Surrogate-model predictions

Calculations on substitutional indium paired with the carbon interstitial in germanium (Ge) with ML-estimated HSE06 (remark: shallow levels aren't counted) yield an acceptor ionization energy (−1/0) of 0.46 eV.

With surrogate HSE06, we obtain for a germanium atom occupying a gallium lattice site paired with the fluorine interstitial in IGZO (InGaZnO<sub>4</sub>) in P2/m (compositionally ordered alloy) a binding energy of the complex (energy cost of separating the pair) for Ge<sub>Ga</sub><sup>+1</sup> + F<sub>i</sub><sup>0</sup> -> (Ge<sub>Ga</sub>–F<sub>i</sub>)<sup>+1</sup> of -0.04 eV.